{"compound": "Ca2Sm3Mn3NbPt5", "space_group": "P4/mmm", "method": "ML-DFT-r2SCAN", "Drude plasma energy ħΩ_p [eV]": 2.57}
{"compound": "Co2NiGe", "space_group": "P4/mmm", "method": "ML-DFT-r2SCAN", "Drude plasma energy ħΩ_p [eV]": 3.71}
{"compound": "NpSn2", "space_group": "Imma", "method": "ML-DFT-r2SCAN", "Drude plasma energy ħΩ_p [eV]": 2.81}
{"compound": "CaCu5Al7", "space_group": "Imm2", "method": "ML-DFT-r2SCAN", "Drude plasma energy ħΩ_p [eV]": 4.91}